Machine-learning estimates, not calculations

ZnTe in F-43m, F_Te-V_Te pair in charge state +1, zinc-blende by estimated HSE06 → activation energy for migration 2.01 eV
In2O3 in Ia-3, hydrogen migration by the interstitial mechanism, bixbyite, charge -1 by ML-r2SCAN → migration barrier 1.43 eV
silicon, Si-site Pd with an adjacent Si vacancy, q = -1 by ML-predicted HSE06 → hopping barrier for long-range diffusion 1.2 eV
diamond, vacancy-assisted Sr on C sites (with V_C) with charge 0 by ML-predicted r2SCAN → diffusion barrier 9.28 eV
GaP in F-43m, diffusing Mo interstitials with charge +1, zinc-blende by ML-predicted HSE06 → long-range migration barrier 1.33 eV
InP in F-43m, interstitially diffusing Au [+1], zinc-blende by ML-r2SCAN → activation energy for migration 0.65 eV
LaAlO3 in R-3c, diffusing Sn interstitials in the +4 charge state, rhombohedral by ML-HSE06 → migration barrier 2.26 eV
YOF, diffusing Mn interstitials in charge state 0, rhombohedral by ML-r2SCAN → activation energy for migration 1.8 eV
SiGe, ordered as zinc blende (the real alloy is random), Fe(i) in the +2 charge state by surrogate r2SCAN → migration barrier 0.66 eV
hexagonal lanthanum oxide, vanadium interstitial migration, 3+ charge state by ML-estimated HSE06 → migration barrier 1.56 eV
litharge-type SnO, In interstitial in charge state +3 by ML-r2SCAN → kinetic barrier to long-range diffusion 0.8 eV
ZrO2 in P42/nmc, Zn interstitial with charge 0, tetragonal by ML-r2SCAN → diffusion barrier 1.28 eV